{"compound": "CaZnSbH", "space_group": "P3m1", "method": "ML-HSE06", "estimated lowest direct energy gap with spin–orbit effects [eV]": 2.0}
{"compound": "NO3Cl (chlorine nitrate)", "space_group": "P212121", "method": "ML-r²SCAN+rVV10 and r²SCAN", "maximum longitudinal piezoelectric strain coefficient [pC/N]": 3}
{"compound": "Mg1 Ni3 Zn2", "space_group": "P-3m1", "method": "ML-r2SCAN", "Debye temperature TD [K]": 400}
{"compound": "Ca3 Ge1 O1", "space_group": "Imma", "method": "ML-r2SCAN", "m_pol (holes) [m_e]": 0.14}
{"compound": "Mn2 O4 S1 Y1", "space_group": "Ibca", "system": "temperature: 300 K", "method": "ML-r2SCAN", "frequency below which phonons contribute 90% of κL [cm^-1]": 180}
{"compound": "Ca1 Ge2 Pt1", "space_group": "Cmcm", "method": "ML-r2SCAN", "ρ [g/cm³]": 7.9}
{"compound": "MgCoRhGa", "space_group": "F-43m", "method": "ML-r2SCAN", "reflectance (λ = 550 nm) [%]": 60}
{"compound": "Cu1 La4 Ni1 O8", "space_group": "Cmmm", "method": "ML-r²SCAN+U", "splitting between the top valence band and the next same-spin band [eV]": 0.38}